Learned estimates of DFT results (not simulated directly):

Sb2AsS2(20-1) with a LaCu2(10-10) overlayer by ML-r2SCAN+rVV10 with HSE06 band edges (remark: this method failed a lab check) => electron Schottky barrier 0.24 eV
cubic Al32SbN31 (#215), N vacancy by ML-r2SCAN with HSE06 band edges (remark: further charges may be stable) => (0/-) charge transition level above the VBM 2.87 eV
H3NbS4 (I41/amd) by ML-r2SCAN+rVV10 => estimated energy band gap 1.21 eV
Ge10H8N6O4Sb2 (P-1) by ML-HSE06 => estimated energy band gap 2.27 eV
monoclinic K2Li5BeAl3F18 (#5) by ML-r2SCAN => electron effective mass 0.64 m_0
triclinic ThSiSe4 (#2) by ML-r2SCAN+rVV10 => K_0 25.0 GPa
tetragonal Zn5Cu2Sn (#139) by ML-r2SCAN => ΔH_f 0.08 eV/atom
Si0.5625Ge0.40625Sn0.03125/Si0.6875Ge0.3125 on Ge(001) by ML-HSE06+SOC (remark: this method failed a lab check) => CBO (Si0.6875Ge0.3125 relative to Si0.5625Ge0.40625Sn0.03125) -0.16 eV
melt-quenched amorphous Se-Ge-S (28 at.% Ge and 8 at.% S, balance Se) by ML-r2SCAN with HSE06's shift (remark: a learned potential made the glass; this method failed a lab check) => estimated Tauc gap 1.77 eV
rhombohedral Ta8PdCu (#166) by ML-r2SCAN => estimated energy band gap 0.00 eV
orthorhombic Be3WN4 (#31), substitutional Al impurity at the Be site by an ML model of the study of a defect (r2SCAN, against HSE06's band edges, with one trapped carrier's self-interaction removed) (remark: further charges may be stable) => energy of formation of the defect with the Fermi energy at the gap centre, in the growth limit that favours it 0.12 eV
melt-quenched amorphous Ge27.3La6B4.1O48.2N14.4 by ML-r2SCAN+rVV10 (remark: a learned potential made the glass) => density (d) 4.68 g/cm3